* CuNi5S8 (F-43m, cubic): ML-r²SCAN magnon bandwidth 392 meV
* HgGe2SbSe4 (Fmm2, orthorhombic): ML-r²SCAN+rVV10 colour CIELAB (L*) 78.4
* Mn8Si4HgO25 (Pm, monoclinic): ML-HSE06 refractive index 2.20
* C16H28F2NiO10Se4 (P-1): ML-r²SCAN+rVV10 shifted to the HSE06 gap birefringence at long wavelengths 0.205